Formula, Space group, Theory, "ω_p,min [eV]"
Sc3Rh2Zn, P4/mmm, ML-r2SCAN meta-GGA, 4.04
Hf3Ge2P, C2, ML-r2SCAN meta-GGA, 3.12
ZrCr3, R-3m, ML-r2SCAN meta-GGA, 1.37
Zr6HPt, I4/mmm, ML-r2SCAN meta-GGA, 2.85
LaCo2C2, I4/mmm, ML-r2SCAN meta-GGA, 3.68
TiV2Sb, Ama2, ML-r2SCAN meta-GGA, 1.92
Mg2V9Ir, P4/mmm, ML-r2SCAN meta-GGA, 1.78
La5NiGa2, P31m, ML-r2SCAN meta-GGA, 1.65
Ti3V4N8, Pmna, ML-r2SCAN meta-GGA, 1.34
La8TaIn5, I-4, ML-r²SCAN+rVV10, 1.12
Y3Al3Ir8, Immm, ML-r2SCAN meta-GGA, 2.23
AgAu5Se3, C2/m, ML-r²SCAN+rVV10, 0.84
Sc6Fe2Ga, Immm, ML-r2SCAN meta-GGA, 1.23
NdRe4Si2, Pnnm, ML-r2SCAN meta-GGA, 1.80
CaAgIr4, Cmcm, ML-r2SCAN meta-GGA, 2.73
Rh5PdPt4, P4/mmm, ML-r2SCAN meta-GGA, 6.13